Estimates, from a fitted model

For each compound: ML-estimated enthalpy of formation [eV/atom]; ML-estimated point of fusion [K]; ML-estimated Debye temperature [kelvin]
RbTbTe₂ -1.6 1569 176
Ni2Se3O8 -1.0 1039 372
Gd₅ErNi₁₄ -0.38 1479 281
Nb₄.₄₈Ni₈.₅₂ -0.23 1687 396
Li3GdCl6 -2.3 827 268
K3Tb2H9 -0.48 1024 331
MnF₅ -2.0 399 269
GeSb₄Se₇ -0.27 858 202
LaCu₁₃ -0.06 1282 319
Mn2AlF7 -3.3 1243 457
orthorhombic Ta₇Sb (Cmmm, #65) -0.12 2394 249
Ge0.73Pb0.27 0.10 717 230
Cl₂La₂O₇Ta₂ -3.3 1835 343
LaCo₀.₇Ir₀.₃O₂.₉₉₂ -2.5 1713 345
Hf₅Bi₃ -0.41 1873 175
AgMoO₃ -1.5 1183 333
RbTlS2 -0.76 896 158
Nb₂.₉₆AlPt₀.₀₄ -0.21 2088 281
As5Ni12 -0.31 1245 330
orthorhombic MgH₆TeO₇ (Pbca, #61) -1.4 749 471
monoclinic KInCl₄ (P2₁/c, #14) -1.7 624 157
Na6Nb2Al6O17 -2.9 1503 504
AgCl₂ -0.47 536 162
Ir₁₂Ag₂O₂₅ -0.75 1541 357
Ag₈SnTe₆ -0.17 1014 142
NdAlHgO₄ -2.7 1540 368
GeAs₂F₁₄ -2.3 288 198
triclinic La₂Mo₂O₉ (P1̄, #2) -2.8 1561 343
CoBi 0.10 1178 244
CrSeN4 0.22 751 302
PdIr2 0.04 2165 384
KGa₅Se₈ -0.9 1194 213